Surrogate-model predictions

{"compound": "Cr(110) on N-ended Ti3AlN(111) (antiperovskite structure)", "method": "surrogate r2SCAN+rVV10", "remark": "this method has passed no lab check, and failed one on pairs that react", "work of separation [J m⁻²]": 4.1}